Machine-learning estimates, not calculations

Task: estimate the surrogate r²SCAN+rVV10 result for tetragonal Sn(110) on top of rhombohedral Y6WO12(10-11) (remark: this method failed a lab check: work of separation).
Answer: separation work 1.14 J/m^2

Q: What does surrogate r²SCAN+rVV10 give for tetragonal Mo5Si3(110) on top of half-Heusler NbFeSb(110) (remark: this method failed a lab check: work of separation)?
A: The separation work is 3.52 J/m^2.

Q: What does surrogate r²SCAN+rVV10 give for cubic LaMg(110) on top of L12 CuAu3(111)?
A: The separation work is 2.81 J/m^2.

Task: estimate the surrogate r²SCAN+rVV10 result for orthorhombic Zr3AlN(021) on top of antiperovskite Ti3InN(100).
Answer: separation work 3.6 J/m^2

Q: What does surrogate r²SCAN+rVV10 give for ZrSi2-type HfGe2(010) on top of β-NaN3(01-12) (remark: this method failed a lab check: work of separation)?
A: The separation work is 0.84 J/m^2.

Task: estimate the surrogate r²SCAN+rVV10 result for antifluorite Na2O(111) on top of orthorhombic Au2O3(010).
Answer: separation work 1.75 J/m^2

Q: What does surrogate r²SCAN+rVV10 give for Pu2C3-type Y2C3(110) on top of tetragonal Zr3GeO8(101) (remark: this method failed a lab check: work of separation)?
A: The separation work is 2.35 J/m^2.

Q: What does surrogate r²SCAN+rVV10 give for hexagonal BaAgSb(0001) on top of trigonal BaMg2Bi2(0001)?
A: The separation work is 0.97 J/m^2.

Task: estimate the surrogate r²SCAN+rVV10 result for cubic NbC(100) on top of rhombohedral BaGeF6(01-12) (remark: this method failed a lab check: work of separation).
Answer: separation work 0.8 J/m^2

Task: estimate the surrogate r²SCAN+rVV10 result for hexagonal C(0001) on top of tetragonal Cu2ZnGeS4(110) (remark: this method failed a lab check: work of separation).
Answer: separation work 0.24 J/m^2

Q: What does surrogate r²SCAN+rVV10 give for bcc Li(111) on top of hexagonal BaNiO3(10-10) (remark: this method failed a lab check: work of separation)?
A: The separation work is 2.12 J/m^2.

Task: estimate the surrogate r²SCAN+rVV10 result for hexagonal TaSi2(0001) on top of cubic Laves phase ZrW2(111).
Answer: separation work 5.26 J/m^2